Properties predicted by machine learning for known or invented materials (not first-principles results):

With ML-r2SCAN meta-GGA, we obtain for the (103) ScPd5As surface in P4/mmm a surface energy of 1.5 J/m². With ML-r²SCAN+rVV10, we obtain for the (102) SbSi2Bi surface in I-42d a surface energy of 0.6 J/m². With ML-r2SCAN meta-GGA, we obtain for the (0001) surface of Ag3In in P63/mmc a surface energy of 0.8 J/m². With ML-r²SCAN+D4, we obtain for the (010) Rb6Er2Mg3Cl16 surface in P1 a surface energy of 0.2 J/m². Calculations on the (001) Ca2Mg4In3Cu6 surface in F222 with ML-r2SCAN meta-GGA yield a surface energy of 0.9 J/m². Calculations on the (001) HgInSbSe surface in P-4m2 with ML-r²SCAN+rVV10 yield a surface energy of 0.3 J/m². With ML-r2SCAN meta-GGA, we obtain for the (100) MgV2CN2 surface in I4mm a surface energy of 1.0 J/m². With ML-r2SCAN meta-GGA, we obtain for the (10-11) K8Ag3Tl13 surface in R-3m a surface energy of 0.3 J/m². Calculations on the (001) Sr2BaPbSe4 surface in P4/mmm with ML-r²SCAN+rVV10 yield a surface energy of 0.5 J/m². With ML-r2SCAN meta-GGA, we obtain for the (100) surface of ZrRh9 in P4/m a surface energy of 2.5 J/m². With ML-r2SCAN meta-GGA, we obtain for the (001) surface of K2Bi4Te7PdPb4 in P1 a surface energy of 0.2 J/m². With ML-r2SCAN meta-GGA, we obtain for the (20-21) Ca2La2AlCu4Pt surface in P-62m a surface energy of 0.9 J/m². With ML-r²SCAN+rVV10, we obtain for the (110) Zr3ThO8 surface in I-42m a surface energy of 1.6 J/m². With ML-r²SCAN+rVV10, we obtain for the (11-1) ordered Sc3AsSe0.5S1.5 surface in C2/m a surface energy of 1.0 J/m². With ML-r2SCAN meta-GGA, we obtain for the (041) surface of La2HfCo2 in Cmmm a surface energy of 1.0 J/m². With ML-r2SCAN meta-GGA, we obtain for the (2-1-11) Ba2CePaAs3N surface in P3 a surface energy of 0.7 J/m². With ML-r2SCAN meta-GGA, we obtain for the (10-17) surface of Ce2Os3Zn in R-3m a surface energy of 1.5 J/m². Calculations on the (010) Ta36YSi17C18 surface in Cm with ML-r2SCAN meta-GGA yield a surface energy of 2.3 J/m². With ML-r2SCAN meta-GGA, we obtain for the (011) La2ZnSnO6 surface in P21/c a surface energy of 1.2 J/m². Calculations on the (01-12) surface of Y6PtCu23In6 in P3m1 with ML-DFT (PBEsol) yield a surface energy of 1.5 J/m². With ML-r2SCAN meta-GGA, we obtain for the (010) surface of Li4Ge3 in C2/m a surface energy of 0.6 J/m². With ML-r2SCAN meta-GGA, we obtain for the (10-14) Ba3Mn2SeO9 surface in R-3m a surface energy of 0.7 J/m². Calculations on the (100) GaZrBr7 surface in Pc with ML-r²SCAN+rVV10 yield a surface energy of 0.1 J/m². With ML-r2SCAN meta-GGA, we obtain for the (001) ZrGe2N4 surface in P4122 a surface energy of 1.4 J/m².